A fitted model's guesses for real and hypothetical materials (not calculations)

NpPbBr₆ (space group C2/m, #12)
functional: ML-r2SCAN+rVV10
electron effective mass m*: 9.3 m0

Ba₂₄Zr₃RuO₃₁S (space group Pmm2, #25)
functional: ML-DFT (r2SCAN)
electron effective mass m*: 4.4 m0

CrPoI (space group F4̄3m, #216)
functional: ML-r2SCAN+rVV10
electron effective mass m*: 0.69 m0

SrCdHf₂O₆ (space group Pmc2₁, #26)
functional: ML-DFT (r2SCAN)
electron effective mass m*: 0.45 m0

TlFeI₂Cl₂ (space group C2, #5)
functional: ML-r2SCAN+U+rVV10
electron effective mass m*: 14.4 m0

TiSnF₆·6H₂O (space group P1̄, #2)
functional: ML-r2SCAN+U+rVV10
electron effective mass m*: 27.4 m0

Ba₂Nb₂TeO₁₀ (space group Pbca, #61)
functional: ML-DFT (r2SCAN)
electron effective mass m*: 2.43 m0

FeAl₂Cl₈ (space group C2/m, #12)
functional: ML-r2SCAN+U+rVV10
electron effective mass m*: 30 m0

La₃GaTe₆ (space group Cmc2₁, #36)
functional: ML-r2SCAN+rVV10
electron effective mass m*: 0.64 m0

K2TiSe3 (space group C2/c)
functional: ML-r2SCAN+rVV10
electron effective mass m*: 1.35 m0

YB₅O₉ (space group P2₁/c, #14)
functional: ML-DFT (r2SCAN)
electron effective mass m*: 4.2 m0

MgIn₂SnN₄ (space group Pc, #7)
functional: ML-r2SCAN+rVV10
electron effective mass m*: 0.127 m0

Li₆La₂ScBi₃Se₁₂ (space group Amm2, #38)
functional: ML-DFT (r2SCAN)
electron effective mass m*: 0.46 m0

Ba₂IF₃ (space group P4/nmm, #129)
functional: ML-r2SCAN+rVV10, without spin-orbit coupling, over all directions
electron effective mass m*: 0.56 m0

BaAgScTe₂S (space group Cmcm, #63)
functional: ML-DFT (r2SCAN)
electron effective mass m*: 0.63 m0

SrRe3Tc3Te13 (space group Cc)
functional: ML-r2SCAN+rVV10
electron effective mass m*: 2.26 m0

BiMgS₂Br (space group C2/m, #12)
functional: ML-DFT (r2SCAN)
electron effective mass m*: 0.46 m0

Y₁₂Ge₅Se₂₈ (space group P1, #1)
functional: ML-DFT (r2SCAN)
electron effective mass m*: 1.25 m0

C3H8ON2 (space group Fdd2)
functional: ML-r2SCAN+rVV10
electron effective mass m*: 1.48 m0

Ga5Sb3S3 (space group Pmm2)
functional: ML-r2SCAN+rVV10
electron effective mass m*: 0.150 m0

Cs₂AgAl₃F₁₂ (space group R3̄m, #166)
functional: ML-DFT (r2SCAN)
electron effective mass m*: 0.59 m0

Ca2ZrSnO6 (space group P21/c)
functional: ML-DFT (r2SCAN)
electron effective mass m*: 0.75 m0

HfAs₂O₇ (space group P2₁/c, #14)
functional: ML-r2SCAN+U
electron effective mass m*: 0.63 m0

MnF₂·2H₂O (space group C2/m, #12)
functional: ML-r2SCAN+U
electron effective mass m*: 0.51 m0

PbPdTeO₆ (space group P3̄1c, #163)
functional: ML-DFT (r2SCAN)
electron effective mass m*: 1.94 m0

AgFeZrS4 (space group Cm)
functional: ML-DFT (r2SCAN)
electron effective mass m*: 2.05 m0

CaMgSnS₄ (space group Pmc2₁, #26)
functional: ML-r2SCAN+rVV10
electron effective mass m*: 0.41 m0

RbHf₂(VO₄)₃ (space group R3̄c, #167)
functional: ML-DFT (r2SCAN)
electron effective mass m*: 2.54 m0

Ru(SCN)₂ (space group C2/m, #12)
functional: ML-DFT (r2SCAN)
electron effective mass m*: 1.44 m0

Sr₇CoN₆ (space group Pm, #6)
functional: ML-DFT (r2SCAN)
electron effective mass m*: 5.2 m0

ZnAg₂Bi₂Se₂I₆ (space group P2₁/m, #11)
functional: ML-r2SCAN+rVV10
electron effective mass m*: 0.46 m0

N₉H₁₈S₂Te (space group P2₁, #4)
functional: ML-r2SCAN+rVV10
electron effective mass m*: 5.8 m0